Estimates, from a fitted model

Columns: ML-estimated band gap [electron-volts]; ML-estimated enthalpy of formation [eV/atom]; ML-estimated bulk modulus [gigapascals]; ML-estimated static dielectric constant; ML-estimated polycrystalline Young's modulus [GPa]
LaP2.85As0.15 0.84 -0.97 63 19.3 90
K0.2Na1.8CdGe2S6 2.75 -0.82 26.1 8.6 33
Cs2SnI4.67Br1.33 1.43 -1.15 10.3 8.2 13
In1.74Ga0.26CuS3.5 1.57 -0.67 63 12.1 67
Ba3Tm2P4S16 3.27 -1.37 33.1 10.1 44
ZnInGaSe4 2.18 -0.76 41.7 10.1 58
BaEr6Si4S18 2.99 -1.76 57 13.1 75
Gd0.97Ho0.03CrO3 3.23 -3.17 200 22.3 250
Co0.7Zn0.3PS 0.69 -0.60 124 18.7 210
Ni3Bi0.08As1.92O8 (Cmce) 3.44 -1.43 149 8.1 170
Fe1.98Ca0.02S3 0.71 -0.56 63 17.7 90
Mg0.84Mn0.16SiN2 4.31 -1.35 181 9.4 260
B0.2Al0.8SbO4 (P2/c, #13) 4.28 -2.32 211 11.2 280
VMn2BiO6 1.96 -2.02 72 14.6 80
Zn0.87Mn0.13Ga2Se4 (I-42m, #121) 2.33 -0.78 48.0 10.0 64
Mg2B2PbO6 4.36 -2.56 89 11.2 110
Cs2FO3Sb 4.11 -2.08 32.7 8.7 39
Eu2LuTa3O12 4.30 -3.48 170 18.5 200
SnSeO4 4.38 -1.37 31.6 10.2 47
Ba2CeCu2Se5 1.44 -1.62 46.2 16.4 61
BaTl2O2 2.33 -1.56 34.7 20.4 40
Al1.31Bi0.69Te3 0.82 -0.43 25.2 32.5 40
Lu3SiI13 3.23 -1.19 13.6 6.3 18
Cu1.755Ag0.195ZnGe0.37Si0.64Se4 1.76 -0.48 69 10.5 72
Bi2CrBr2O11 2.68 -0.68 43.0 18.2 50
Ba4Sc5CuSe12 1.43 -1.99 55 18.4 78
Mg2Ag0.92Na0.08InS4 2.86 -1.10 56 7.6 47
ZnIn2Se1.27Te2.73 1.50 -0.54 33.9 11.3 46
Sn2SbSe0.32S1.68I3 1.57 -0.40 20.3 34.9 25
AsVCu2O6 2.09 -1.51 63 9.9 80
In1.86Ga0.14CdSe4 1.76 -0.67 35.3 10.5 43
HfGeTe2C2 0.75 -0.20 37.7 16.7 62